Properties predicted by machine learning for real and hypothetical materials (not simulated directly).

With ML-hybrid DFT (HSE06), we obtain for amorphous Al67S33 oxynitride with 33% N (remark: a learned potential made the glass) an estimated energy gap including band tails of 4.19 eV.

Calculations on amorphous lanthanum gallium titanium oxide (La₀.₄₄Ga₀.₂₉Ti₀.₂₇O₁.₆₃₅) with ML-DFT (r2SCAN) (remark: a learned potential made the glass) yield an estimated energy gap including band tails of 3.64 eV.

Calculations on amorphous Si29Sb27Te44 with ML-r2SCAN+D3 (remark: a learned potential made the glass) yield an estimated electronic band gap ignoring tail states of 1.12 eV.

With ML-hybrid DFT (HSE06), we obtain for amorphous Sb₂S₃ (remark: a learned potential made the glass) an estimated electronic band gap ignoring tail states of 2.27 eV.

With ML-DFT (r2SCAN), we obtain for amorphous silicon aluminum yttrium oxide (Si₀.₆₅Al₀.₃Y₀.₀₅O₁.₈₂₅) (remark: a learned potential made the glass) an estimated energy gap including band tails of 4.72 eV.

With ML-hybrid DFT (HSE06), we obtain for amorphous Si81Ta19 oxynitride with 36% N (remark: a learned potential made the glass) an estimated energy gap including band tails of 3.30 eV.

Calculations on amorphous Si39Al38Ti23 oxynitride with 14% N with ML-DFT (r2SCAN) (remark: a learned potential made the glass) yield an estimated energy gap including band tails of 2.37 eV.

Calculations on amorphous silicon scandium aluminum tantalum oxide (Si₀.₇₅Sc₀.₁₇Al₀.₀₅Ta₀.₀₃O₁.₉₀₅) with ML-DFT (r2SCAN) (remark: a learned potential made the glass) yield an estimated energy gap including band tails of 4.38 eV.